Surrogate-model predictions

Calculations on cubic AlAs(110) with an ε-Ni3N(0001) overlayer with ML-estimated r2SCAN+rVV10 (remark: this method failed a lab check: work of separation) yield an ideal work of separation (W_sep) of 2.51 J/m^2. Calculations on Os(0001) on Nb2C(01−11) (anti-CdI2 structure) with ML-estimated r2SCAN+rVV10 (remark: this method has passed no lab check, and failed one on pairs that react) yield a separation work of 4.8 J/m^2. With ML-estimated r2SCAN+rVV10, we obtain for orthorhombic ZnSb(100) with a rhombohedral NaInSe2(10-14) overlayer an ideal work of separation (W_sep) of 0.29 J/m^2. Calculations on Chevrel-phase Mo3Te4(10-11) with a hexagonal Ti2AlC(0001) overlayer with ML-estimated r2SCAN+rVV10 yield an ideal work of separation (W_sep) of 2.64 J/m^2. With ML-estimated r2SCAN+rVV10, we obtain for CsCl-type YAg(110) with a tetragonal Nb5Se4(100) overlayer an ideal work of separation (W_sep) of 1.23 J/m^2. With ML-estimated r2SCAN+rVV10, we obtain for hexagonal NbSi2(0001) with a rhombohedral Ti5Al2C3(0001) overlayer an ideal work of separation (W_sep) of 4.45 J/m^2. With ML-estimated r2SCAN+rVV10, we obtain for orthorhombic Sr3GeO(001) with a face-centered cubic Pd(111) overlayer (remark: this method failed a lab check: work of separation) an ideal work of separation (W_sep) of 2 J/m^2. With ML-estimated r2SCAN+rVV10, we obtain for face-centered cubic Ac(111) with a cubic LaPb3(110) overlayer an ideal work of separation (W_sep) of 1.81 J/m^2. Calculations on hexagonal TiB2(10-11) with an orthorhombic Nb2C(100) overlayer with ML-estimated r2SCAN+rVV10 yield an ideal work of separation (W_sep) of 3.43 J/m^2. Calculations on the calcium hexaboride-structured LaB6(111)/Cd(0001) interface with ML-estimated r2SCAN+rVV10 (remark: this method has passed no lab check, and failed one on pairs that react) yield a separation work of 0.94 J/m^2. With ML-estimated r2SCAN+rVV10, we obtain for I4/mmm TiH2(101) on P-3m1 Ta2C(0001) an ideal work of separation (W_sep) of 4.45 J/m^2. Calculations on the rock salt-structured HfN(001)/AgMg(110) interface with ML-estimated r2SCAN+rVV10 (remark: this method has passed no lab check, and failed one on pairs that react) yield a separation work of 1.76 J/m^2. With ML-estimated r2SCAN+rVV10, we obtain for Zn(0001) on CaZrO3(001) (orthorhombic perovskite structure) (remark: this method failed a lab check: a work of adhesion's change between two substrates) a separation work of 0.79 J/m^2. With ML-estimated r2SCAN+rVV10, we obtain for cubic NiAl(111) with an orthorhombic PtSi(011) overlayer an ideal work of separation (W_sep) of 3.19 J/m^2. With ML-estimated r2SCAN+rVV10, we obtain for orthorhombic HfTe5(010) with an orthorhombic Pt2Ge3(100) overlayer an ideal work of separation (W_sep) of 0.77 J/m^2. With ML-estimated r2SCAN+rVV10, we obtain for tetragonal Sr3Ti2O7(001) with a tetragonal Bi2OS2(001) overlayer an ideal work of separation (W_sep) of 0.79 J/m^2.